Estimates, from a fitted model

Columns: ML-estimated C11 [GPa]; ML-estimated highest optical phonon frequency [wavenumbers]; ML-estimated formation enthalpy [eV atom⁻¹]; ML-estimated bulk modulus [GPa]; ML-estimated Debye temperature [kelvins]
vanadium aluminum oxide (VAlO4) | 253 1017 -2.80 120 645
Ag2F4Mg | 103 503 -2.27 71 271
Ti-V compound Ti0.18V0.82 | 189 289 -0.04 147 353
LiO3Cl | 52 997 -0.78 27.4 352
hafnium tantalum nitride (Hf0.97Ta0.03N) (space group #225) | 610 526 -1.92 268 426
Nb-Fe-Ni compound NbFeNi2 | 251 262 -0.21 201 399
magnesium erbium sulfide (MgEr2S4) | 90 342 -2.15 73 275
As0.06Bi0.94 | 67 120 0.02 35.4 122
GeB6 | 349 1199 0.26 126 628
Sn0.1Ge0.9S2 | 49.1 440 -0.45 21.1 239
CrAsCu | 158 288 -0.19 95 274
yttrium cobalt silver boride (YCo3AgB) | 228 517 -0.27 152 377
Re-Os compound Re0.89Os0.11 | 625 171 -0.09 378 414
BaOSn3 | 85 266 -1.09 49.8 205
fluorine | 6.3 1108 -0.22 4.01 157
La-Gd compound La0.38Gd0.62 | 55 117 -0.07 32.4 159